Calculated results with some random noise added

Within approximate HSE06 hybrid DFT, the Y–Ta complex (Y$_\text{Hf}$–Ta$_\text{Hf}$) in ferroelectric orthorhombic HfO$_{2}$ (remark: some electrons of Ta_Hf–Y_Hf(-3) may be the host's own; some electrons of Ta_Hf–Y_Hf(-4) may be the host's own) is found to have a trap depth E$_{c}$ − E$_{t}$ (3−/4−) of 0.27 eV.
Within approximate HSE06 hybrid DFT, the S–P complex (S$_\text{C}$–P$_\text{C}$) in diamond (C) is found to have a trap level E$_{t}$ − E$_{v}$ (2+/+) of 2.48 eV.
Within approximate HSE06 hybrid DFT, the Nb–Cl complex (Nb$_\text{Zr}$–Cl$_\text{O}$) in baddeleyite (ZrO$_{2}$) is found to have a trap level E$_{t}$ − E$_{v}$ (2+/+) of 3.41 eV.
Interstitial Br (Br$_\text{i}$) diffusion in tetragonal SrTiO$_{3}$ (space group I4/mcm, #140) (tetragonal, 1+ charge state) was studied in approximate HSE06 hybrid DFT (remark: The lowest form's or the saddle's largest moves, in the smaller cell and then in HSE06, add up to over 0.8 Å, so HSE06's value is less sure), where its energy barrier for three-dimensional migration equals 1.27 eV.
In migration by the interstitial mechanism in Al2O3 (space group R-3c) (corundum, charge +1) was studied in approximate r2SCAN meta-GGA, where its [0 0 1] migration barrier equals 1.38 eV.
The Au–Al complex (Au$_\text{Si}$–Al$_\text{Si}$) in c-Si was studied in approximate HSE06 hybrid DFT, where its trap level E$_{t}$ − E$_{v}$ (0/−) equals 0.51 eV.
Within approximate HSE06 hybrid DFT, the vacancy–Si complex (Vac$_\text{B}$–Si$_\text{B}$) in h-BN (remark: Si_B–v_B(-3) may not be converged; v_B can rearrange into a lower defect) is found to have a binding energy of the complex for Si$_\text{B}$′ + Vac$_\text{B}$′′ -> (Si$_\text{B}$–Vac$_\text{B}$)′′′ (positive = bound) of 1.4 eV.
The Hf–F complex (Hf$_\text{Ga}$–F$_\text{O}$) in monoclinic Ga$_{2}$O$_{3}$ was studied in approximate HSE06 hybrid DFT, where its binding energy of the complex for E$_{F}$ at the CBM (positive = bound) equals -0.88 eV.
The P–C complex (P$_\text{N}$–C$_\text{Ga}$) in alpha-GaN was studied in approximate HSE06 hybrid DFT (remark: C_Ga–P_N(+1) can rearrange into a lower defect; C_Ga–P_N can rearrange into a lower defect), where its binding energy of the complex for C$_\text{Ga}^{•}$ + P$_\text{N}^{×}$ -> (C$_\text{Ga}$–P$_\text{N}$)$^{•}$ (positive = bound) equals 1.21 eV.
Within approximate HSE06 hybrid DFT, F on O's site next to a vacancy of Be in wurtzite BeO (space group P63mc) is found to have a binding energy of the complex for F$_\text{O}$′ + Vac$_\text{Be}$′′ -> (F$_\text{O}$–Vac$_\text{Be}$)′′′ (positive = bound) of -0.04 eV.
Within approximate HSE06 hybrid DFT, Se on S's site next to interstitial H in 2H-MoS2 (space group P63/mmc) is found to have a binding energy of the complex for E$_{F}$ at midgap (positive = bound) of -0.17 eV.
Within approximate HSE06 hybrid DFT, the Y–Be complex (Y$_\text{Al}$–Be$_\text{Al}$) in wurtzite AlN is found to have a binding energy of the complex for neutral pair from neutral constituents (positive = bound) of -0.18 eV.
Au migration by the vacancy mechanism in Ti (space group P63/mmc) (hcp, on Ti's site, paired with a vacancy of Ti) was studied in approximate r2SCAN meta-GGA, where its (0 0 1) in-plane migration barrier equals 0.99 eV.
Interstitial Fe (Fe$_\text{i}$) diffusion in trigonal GeO$_{2}$ (space group P3$_{1}$21, #152) (α-quartz, 3+ charge state, unpaired electrons: 5) was studied in approximate HSE06 hybrid DFT, where its [0 0 1] migration barrier equals 0.4 eV.
The vacancy–Si complex (Vac$_\text{In}$–Si$_\text{Ga}$) in CuAu-type InGaAs$_{2}$ (chemically ordered alloy) was studied in approximate HSE06 hybrid DFT (remark: Si_Ga–v_In can rearrange into a lower defect; v_In can rearrange into a lower defect), where its binding energy of the complex for Si$_\text{Ga}^{•}$ + Vac$_\text{In}$′ -> (Si$_\text{Ga}$–Vac$_\text{In}$)$^{×}$ (positive = bound) equals 0.71 eV.
Within approximate HSE06 hybrid DFT, the F–F complex (F$_\text{O}$–F$_\text{O}$) in hafnon (HfSiO$_{4}$) (remark: F_O–F_O(0) has rearranged away from the named sites; the host may rearrange around F_O–F_O(0); the host may rearrange around F_O(-1)) is found to have a binding energy of the complex for F$_\text{O}$′ + F$_\text{O}^{•}$ -> (F$_\text{O}$–F$_\text{O}$)$^{×}$ (positive = bound) of 0.98 eV.
The Be–Be complex (Be$_\text{In}$–Be$_\text{In}$) in ZB InP was studied in approximate HSE06 hybrid DFT (remark: the host may rearrange around Be_In–Be_In(0)), where its binding energy of the complex for Be$_\text{In}$′ + Be$_\text{In}$′ + 2 h⁺ -> (Be$_\text{In}$–Be$_\text{In}$)$^{×}$ (positive = bound) equals -0.08 eV.
The F–C complex (F$_\text{i}$–C$_\text{Ge}$) in diamond-cubic Ge was studied in approximate HSE06 hybrid DFT, where its binding energy of the complex for C$_\text{Ge}^{×}$ + F$_\text{i}^{•}$ -> (C$_\text{Ge}$–F$_\text{i}$)$^{•}$ (positive = bound) equals 0.94 eV.
Within approximate HSE06 hybrid DFT, the vacancy–P complex (Vac$_\text{C}$–P$_\text{C}$) in 4H-SiC is found to have a trap level E$_{t}$ − E$_{v}$ (2+/+) of 1.22 eV.
Within approximate HSE06 hybrid DFT, P on Si's site next to a vacancy of Si in zinc-blende SiGe (space group F-43m) (an ordered alloy) (remark: P_Si–v_Si(-3) can rearrange into a lower defect; P_Si–v_Si can rearrange into a lower defect; P_Si(+1) can rearrange into a lower defect) is found to have a binding energy of the complex for P$_\text{Si}^{•}$ + Vac$_\text{Si}$′′′ + e⁻ -> (P$_\text{Si}$–Vac$_\text{Si}$)′′′ (positive = bound) of 1.24 eV.
Ag migration by the interstitial mechanism in Y2O3 (space group Ia-3) (bixbyite, charge +1) was studied in approximate HSE06 hybrid DFT, where its energy barrier for three-dimensional migration equals 0.33 eV.
The vacancy–Ag complex (Vac$_\text{Zn}$–Ag$_\text{Zn}$) in zinc-blende ZnS (space group F$\bar{4}$3m, #216) was studied in approximate HSE06 hybrid DFT (remark: Ag_Zn–v_Zn can rearrange into a lower defect), where its trap level E$_{t}$ − E$_{v}$ (−/2−) equals 1.59 eV.
Within approximate HSE06 hybrid DFT, the Al–Al complex (Al$_\text{Zr}$–Al$_\text{Zr}$) in monoclinic HfZrO$_{4}$ (space group Pc, #7) (chemically ordered alloy) (remark: the host may rearrange around Al_Zr–Al_Zr(0)) is found to have a trap depth E$_{c}$ − E$_{t}$ (0/2−) of 3.81 eV.
The Y–N complex (Y$_\text{Zr}$–N$_\text{O}$) in zircon (ZrSiO$_{4}$) was studied in approximate HSE06 hybrid DFT, where its binding energy of the complex for N$_\text{O}^{•}$ + Y$_\text{Zr}$′ -> (N$_\text{O}$–Y$_\text{Zr}$)$^{×}$ (positive = bound) equals 0.39 eV.
Within approximate HSE06 hybrid DFT, the N–N complex (N$_\text{O}$–N$_\text{O}$) in rhombohedral LaAlO$_{3}$ is found to have a binding energy of the complex for neutral pair from neutral constituents (positive = bound) of 0.51 eV.
Within approximate HSE06 hybrid DFT, Mg on In's site next to Sn on In's site in bixbyite In2O3 (space group Ia-3) is found to have a binding energy of the complex for Mg$_\text{In}^{×}$ + Sn$_\text{In}^{•}$ -> (Mg$_\text{In}$–Sn$_\text{In}$)$^{•}$ (positive = bound) of 0.22 eV.
Within approximate HSE06 hybrid DFT, the vacancy–Ti complex (Vac$_\text{Mg}$–Ti$_\text{Mg}$) in periclase (MgO) is found to have a trap depth E$_{c}$ − E$_{t}$ (+/0) of 5.95 eV.
Within approximate HSE06 hybrid DFT, In on Cd's site next to Na on Cd's site in zinc-blende CdTe (space group F-43m) is found to have a binding energy of the complex for E$_{F}$ at the CBM (positive = bound) of 0.01 eV.
Within approximate HSE06 hybrid DFT, the N–N complex (N$_\text{O}$–N$_\text{O}$) in A-type La$_{2}$O$_{3}$ (remark: N_O–N_O(+4) may not be converged; a level of N_O–N_O may be missing) is found to have a trap level E$_{t}$ − E$_{v}$ (4+/3+) of 1.47 eV.
Within approximate HSE06 hybrid DFT, the vacancy–Hf complex (Vac$_\text{Ga}$–Hf$_\text{In}$) in monoclinic InGaZnO$_{4}$ (space group P2/m, #10) (chemically ordered alloy) (remark: Hf_In–v_Ga can rearrange into a lower defect; v_Ga can rearrange into a lower defect) is found to have a binding energy of the complex for E$_{F}$ at the CBM (positive = bound) of 0.94 eV.